Estimated by a model fitted to DFT

At the ML-estimated HSE06 level, a nearest-neighbor pair of interstitial F and Te substituting for O in cassiterite (SnO2) shows a binding energy (positive if they attract) (Te_O(+4) + F_i(+1) → Te_O–F_i(+5)) of 2.46 eV.

According to ML-HSE06, the Nb_Ga-F_i complex in β-Ga2O3 has an equilibrium binding energy at mid-gap of 1.27 eV.

At the surrogate HSE06 level, the Hf vacancy immediately neighbouring W occupying one Hf site in zircon-type HfSiO4 shows a neutral binding energy of 4.61 eV.

At the ML-estimated HSE06 level, the N_Si substitutional defect next to Si at an interstitial site in diamond cubic Si shows a pair binding energy for a Fermi level at mid-gap of 3.46 eV.

According to ML-predicted HSE06, a complex of substitutional Al on the Hf site and the Nb-on-Hf substitution at nearest-neighbour separation in polar orthorhombic HfO2 has a charge-neutral pair binding energy of 3.21 eV.

At the surrogate HSE06 level, Mg on the B sublattice directly beside Na at a site normally held by B in BN in F-43m shows a fixed-charge binding energy (q = +2) of 1.75 eV.

According to estimated HSE06, a vacancy of Ga next to interstitial Cl in wurtzite GaN in P63mc has a binding energy (positive if they attract) (v_Ga(-3) + Cl_i(+1) → v_Ga–Cl_i(-2)) of 4.17 eV.

At the surrogate HSE06 level, the Cl_O-Na_Al complex in θ-Al2O3 shows an association energy for Cl_O(+1) + Na_Al(-1) → Cl_O–Na_Al(0) of 1.48 eV.

According to ML-estimated HSE06, the Y_Zn-Na_i pair in wurtzite ZnO has a binding energy (positive if they attract) (Y_Zn(+1) + Na_i(+1) → Y_Zn–Na_i(+2)) of -0.45 eV.

According to surrogate HSE06, the Ba_Ge-Na_i complex in germanium has a binding energy of the neutral pair of 0.9 eV.

According to estimated HSE06, niobium at a germanium site paired with interstitial sodium in rutile GeO2 has a binding energy for Nb_Ge(+1) + Na_i(+1) → Nb_Ge–Na_i(+2) of -0.25 eV.

According to ML-estimated HSE06, O on C's site next to interstitial Cu in diamond has a complex binding energy, O_C(-1) + Cu_i(0) → O_C–Cu_i(-1) of 4.29 eV.

According to ML-HSE06, the nearest-neighbour pair of the H_i defect and the Cd_Al substitutional defect in wurtzite AlN has a binding energy when E_F lies at mid-gap of 1.21 eV.

At the estimated HSE06 level, Ag on the Ge sublattice directly beside a single Ge interstitial in zinc-blende SiGe in F-43m (an ordered alloy) shows a fixed-charge binding energy for Ag_Ge(-1) + Ge_i(+1) → Ag_Ge–Ge_i(0) of 1.94 eV.

At the ML-estimated HSE06 level, substitutional boron on the silicon sublattice paired with an iron atom at an interstitial site in 3C-SiC in F-43m shows a binding energy (positive if they attract) (B_Si(0) + Fe_i(+2) → B_Si–Fe_i(+2)) of 2.3 eV.

According to ML-HSE06, Ca on the Mg site next to In on the Mg site in periclase (MgO) has a reaction energy gain for Ca_Mg(0) + In_Mg(0) → Ca_Mg–In_Mg(0) of 0.01 eV.